Surrogate-model predictions

According to ML-estimated HSE06, Sc on C moving with a neighbouring V_C carrying total charge -2 in diamond has a migration barrier of 8.26 eV.

According to estimated r2SCAN, Y_Ta with a neighbouring V_Ta in bcc Ta has a migration energy of 1.04 eV.

At the ML-estimated HSE06 level, Fe on interstitial sites, q = +2 in silicon shows a migration barrier of 0.82 eV.

At the ML-estimated r2SCAN level, Ta(i) in charge state +3 in BAs in F-43m (zinc-blende) shows a rate-limiting migration barrier of 2.53 eV.

According to surrogate r2SCAN, interstitially diffusing Co [0] in α-Al2O3 has a kinetic barrier to long-range diffusion of 1.7 eV.

According to surrogate r2SCAN, the +2 state of mobile interstitial Zr in InP in F-43m (zinc-blende) has a diffusion barrier of 1.44 eV.

According to surrogate r2SCAN, Cu(C) diffusing via V(C) in TaC in Fm-3m (rock-salt) has a hopping barrier for long-range diffusion of 3.99 eV.

According to ML-r2SCAN, the 0 state of interstitially diffusing Fe in garnet Y3Al5O12 has a migration energy of 0.46 eV.

At the ML-estimated r2SCAN level, the 0 state of the Si_Cd–V_Cd complex in CdTe (zinc-blende) shows a migration barrier of 1.88 eV.

At the ML-estimated r2SCAN level, S_C with a neighbouring V_C with charge +2 in SiC in F-43m (3C) shows a rate-limiting migration barrier of 5.26 eV.

At the surrogate HSE06 level, Ti on interstitial sites [0] in ZrSiO4 in I41/amd (zircon-type) shows a rate-limiting migration barrier of 0.7 eV.

At the estimated HSE06 level, the Zr interstitial in charge state +2 in WSe2 (bulk 2H) shows a migration barrier of 1.74 eV.